Machine-learning estimates, not calculations

* TiSi$_2$ (111) (Fddd)/rhombohedral SrZrN$_2$ (10$\bar{1}$4) stack: surrogate r²SCAN+rVV10 (remark: this method failed a lab check: work of separation) W$_{sep}$ 1.25 J m-2
* cubic V$_3$Si (110)/rhombohedral Bi (01$\bar{1}$2) stack: surrogate r²SCAN+rVV10 W$_{sep}$ 2.75 J m-2
* α2-Ti$_3$Al (0001)/cubic TaIr$_3$ (111) stack: surrogate r²SCAN+rVV10 W$_{sep}$ 5.82 J m-2
* bcc Mo (110)/orthorhombic Ba$_2$ZnAs$_2$ (010) stack: surrogate r²SCAN+rVV10 (remark: this method failed a lab check: work of separation) W$_{sep}$ 1.49 J m-2
* tetragonal CoPt (100)/cubic NaCl (100) stack: surrogate r²SCAN+rVV10 (remark: this method failed a lab check: work of separation) W$_{sep}$ 0.64 J m-2
* Pm-3m FeCo(110) on Pnma BaBr2(100): surrogate r²SCAN+rVV10 (remark: this method failed a lab check: work of separation) W$_{sep}$ 0.69 J m-2
* tetragonal Zr$_3$Ge (100)/L21 Co$_2$FeAl (100) stack: surrogate r²SCAN+rVV10 W$_{sep}$ 4.26 J m-2
* Pm-3m Fe4N(111) on Fm-3m ScAs(100): surrogate r²SCAN+rVV10 W$_{sep}$ 2.53 J m-2
* tetragonal PrOCl (001)/palmierite-type Ba$_3$P$_2$O$_8$ (0001) stack: surrogate r²SCAN+rVV10 W$_{sep}$ 0.24 J m-2
* monoclinic Nb$_6$C$_5$ (11$\bar{1}$)/hexagonal Ta$_4$AlC$_3$ (0001) stack: surrogate r²SCAN+rVV10 W$_{sep}$ 3.97 J m-2
* tetragonal Ta$_5$Si$_3$ (110)/hexagonal NiAs (10$\bar{1}$0) stack: surrogate r²SCAN+rVV10 W$_{sep}$ 3.53 J m-2
* cubic Ca (111)/orthorhombic GdAlO$_3$ (110) stack: surrogate r²SCAN+rVV10 (remark: this method failed a lab check: work of separation) W$_{sep}$ 1.35 J m-2